Machine-learning estimates, not calculations

Within ML-estimated HSE06, P substituting for C and the Cu_i defect side by side in 4H-SiC (P63mc) (remark: shallow levels aren't counted) is found to have a +2/0 thermodynamic level (from VBM) of 2.13 eV.
The first-neighbour pair formed by the Sn vacancy and substitutional S on the O site in rutile SnO2 was studied in ML-estimated HSE06 (remark: shallow levels aren't counted), where its (+2/-1) level measured from the valence band maximum equals 2.28 eV.
Within surrogate HSE06, the first-neighbour pair formed by a single Hf atom replacing Mo and the P_S substitutional defect in 2H-MoS2 (remark: shallow levels aren't counted) is found to have a 0/-1 level relative to the VBM of 0.24 eV.
Within estimated HSE06, a nearest-neighbor pair of a vacant Si site and an Al atom occupying a Hf site in HfSiO4 (I41/amd) (remark: shallow levels aren't counted) is found to have a ε(+1/0) − E_V of 0.71 eV.
Within ML-predicted HSE06, a nearest-neighbor pair of the Ga vacancy and a Li_Ga substitution in wurtzite GaN (remark: shallow levels aren't counted) is found to have a location of ε(+1/0) above the valence band edge of 0.72 eV.
In on Hf's site next to interstitial N in monoclinic HfO2 was studied in ML-HSE06 (remark: shallow levels aren't counted), where its +1/0 charge-state transition energy above the VBM equals 2.34 eV.
A nearest-neighbor pair of a H_i interstitial and substitutional tungsten on the aluminum sublattice in wurtzite AlN (P63mc) was studied in surrogate HSE06 (remark: shallow levels aren't counted), where its +1/0 ionization level above the VBM equals 3.22 eV.
Interstitial C beside Ge at a Mg site in B1 MgO was studied in ML-HSE06 (remark: shallow levels aren't counted), where its -1/-2 level relative to the VBM equals 5.29 eV.